Surrogate-model predictions

At the surrogate r2SCAN+rVV10 level, cubic Fe(110)/tetragonal Ta4N5(100) shows a work of separation of 2.96 J/m². At the surrogate r2SCAN+rVV10 level, B2 HoHg(110)/orthorhombic Nb5B6(010) shows a work of separation of 3.23 J/m². At the surrogate r2SCAN+rVV10 level, Ce(111) on MgTiO3(0001) (ilmenite structure) (remark: this method failed a lab check: a work of adhesion's change between two substrates) shows a work of separation of 1.7 J/m². At the surrogate r2SCAN+rVV10 level, Ta(110) in contact with OsB2(110) (remark: this method has passed no lab check, and failed one on pairs that react) shows a work of separation of 5.38 J/m².